Throughout this document, values are a machine-learned model's estimates of what the named functional would produce, not calculations or measurements. Some random noise has been added.

The entry for silicon with substitutional Mo on the Si site sitting right next to a single Cd atom replacing Si records the surrogate HSE06 binding energy (drop in energy from two distant neutral defects to one neutral pair) as about 0.12 eV.
The surrogate HSE06 number for the defect-pair binding energy (all species neutral, positive for attraction) of Mg on a host lattice site directly beside the Mo_i defect in Ge (Fd-3m) is 1.9 eV.
For reference, the surrogate HSE06 overall binding energy for a dopant-vacancy complex of composition NS2V in Si (Fd-3m) (remark: all defects neutral) is about 8.1 eV.
When the dopant-decorated vacancy SbV in silicon with an extra O atom between lattice sites attached is treated with surrogate HSE06, the sequential binding energy (energy with which the preformed neutral cluster holds one further neutral interstitial) is about 2.0 eV.
The surrogate HSE06 data give the trapping energy (energy released when the neutral cluster binds one more neutral interstitial) for the defect in Si made by adding Mo at an interstitial site to a dopant-vacancy complex of composition Sn3V as 1.8 eV.
